Surrogate-model predictions

compound	symmetry	system	functional	result
AlN	-	Ge–In defect pair (Ge_Al–In_Al)	estimated HSE06	E_bind ((Ge_Al-In_Al)^-1 from Ge_Al^-1 + In_Al^0, > 0 is attractive) 0.17 eV
monoclinic HfO2	P21/c, no. 14	Mg–Be defect pair (Mg_Hf–Be_i)	surrogate HSE06	E_bind ((Mg_Hf-Be_i)^-2 from Mg_Hf^-2 + Be_i^0, > 0 is attractive) 0.53 eV
GaN	-	Ga interstitial adjacent to the vanadium interstitial	estimated HSE06	E_bind (neutral defects, > 0 is attractive) 1.84 eV
diamond cubic Si	Fd-3m	Cr on Si's site next to P on Si's site	estimated HSE06	E_bind ((Cr_Si-P_Si)^+1 from Cr_Si^0 + P_Si^+1, > 0 is attractive) 0.49 eV
baddeleyite (ZrO2)	-	Mg–Cl defect pair (Mg_Zr–Cl_i)	estimated HSE06	E_bind ((Mg_Zr-Cl_i)^-2 from Mg_Zr^-2 + Cl_i^0, > 0 is attractive) 0.8 eV
alpha-quartz SiO2	-	K–Si defect pair (K_i–Si_i)	estimated HSE06	E_bind ((K_i-Si_i)^+3 from K_i^+1 + Si_i^+2, > 0 is attractive) -1.55 eV
tetragonal SrTiO3	I4/mcm, no. 140	In–Sr defect pair (In_Sr–Sr_O)	surrogate HSE06	E_bind ((In_Sr-Sr_O)^+1 from In_Sr^+1 + Sr_O^0, > 0 is attractive) 0.9 eV
diamond-cubic Ge	Fd-3m	Si on Ge's site next to interstitial C	surrogate HSE06	E_bind ((Si_Ge-C_i)^+1 from Si_Ge^0 + C_i^+1, > 0 is attractive) 0.39 eV
bixbyite In2O3	Ia-3	Ga on In's site next to interstitial Cu	surrogate HSE06	E_bind ((Ga_In-Cu_i)^+2 from Ga_In^0 + Cu_i^+2, > 0 is attractive) 0.46 eV
4H-SiC	P63mc	Li on Si's site next to Pd on Si's site	ML-HSE06	E_bind (neutral defects, > 0 is attractive) 0.7 eV
β-Ga2O3	C2/m, no. 12	Lu–O defect pair (Lu_Ga–O_i)	ML-predicted HSE06	E_bind (E_F at the CBM, > 0 is attractive) 1.01 eV
corundum (Al2O3)	-	C–S defect pair (C_O–S_O)	ML-HSE06	E_bind ((C_O-S_O)^-2 from C_O^-2 + S_O^0, > 0 is attractive) 0.71 eV
cubic Sc2O3	Ia-3	Sb on Sc's site next to a vacancy of O	surrogate HSE06	E_bind (E_F at midgap, > 0 is attractive) -0.17 eV
ZnTe	-	Cl–Ga defect pair (Cl_Te–Ga_Zn)	ML-HSE06	E_bind ((Cl_Te-Ga_Zn)^0 from Cl_Te^-1 + Ga_Zn^+1, > 0 is attractive) 0.96 eV